Compound & Symmetry & Functional & Bulk modulus B [GPa] \\
\hline
K$_{2}$Hf$_{3}$N$_{4}$Te & P4/nmm & ML-DFT-r2SCAN & 75 \\